| Compound | Method | Result |
|---|---|---|
| Na<sub>3</sub>OCl (100)/Sr<sub>3</sub>Sn<sub>2</sub>O<sub>7</sub> (100) stack | ML-r2SCAN+rVV10 with HSE06 band edges | barrier height for holes going from the film to the substrate 0.30 eV |
| Sn solute in W at 500 K | ML-DFT (r2SCAN) | GB segregation free energy -1.55 eV |